# Surrogate-model predictions for materials that may not exist

[an ML model of the study of a defect (r²SCAN, against HSE06's band edges)] Ge3Si (P-4m2), P on Si's site (remark: further charges may be stable): defect's formation energy in mid-gap, under the growth that favours it = 0.6 eV
[ML-r²SCAN] amorphous Y71Mg17Si7Ti5 oxide (remark: a learned potential made the glass): formation energy = -3.5 eV/atom
[ML-r²SCAN+rVV10] Tl(0001) coating on B-terminated HfB₂(0001) (aluminium diboride type) (remark: this method failed a lab check): work of separation = 2.1 J/m²
[ML-HSE] orthorhombic Bi₄MnS₇ (#72), (170) surface, from the bulk band edges: ionization energy = 5.4 eV
[ML-r²SCAN] orthorhombic LaCo₂AsN (#63), (110) surface: surface energy = 1.4 J/m2
[ML-r²SCAN] TeGa2Se3 (P21/m): estimated band gap = 0.4 eV
[ML-r²SCAN+rVV10] triclinic Zr₂Te₄O₁₁Cl₂ (#2): hole mass = 2.3 m_e
[ML-r²SCAN] hexagonal Mg₆In₄Ga₆B₅ (#174), (10-10) surface: surface energy = 0.7 J/m2
[ML-r²SCAN] triclinic NiRh₃Ir (#2): plasma frequency = 4.4 eV
[ML-r²SCAN+rVV10] C9H17NO6 (P21): mean electron effective mass = 9 m_e
[ML-r²SCAN] orthorhombic BaAg₅Si₃ (#63): formation energy = -0.1 eV/atom
[ML-r²SCAN] Y16Zn4Ga9B3 (P1): estimated band gap = 0.0 eV
[ML-r²SCAN] monoclinic Al₂Au₆In (#12): plasma frequency = 6.4 eV
[ML-r²SCAN] tetragonal Ag₂Ni₁₄Te₉ (#87): bulk modulus = 92 GPa
[ML-r²SCAN+rVV10 with HSE06 band edges] 1L α-In₂Se₃ (tetrahedral In down) contacted by Pb(110) (remark: this method failed a lab check): electron barrier = 0.2 eV
[ML-HSE06+SOC] AlAs₁₋ₓSbₓ (x = 0.4375)/InₓAl₁₋ₓP (x = 0.9375) heterojunction (substrate: InP(001)) (remark: this method failed a lab check): electron barrier from the first layer into the second = -0.5 eV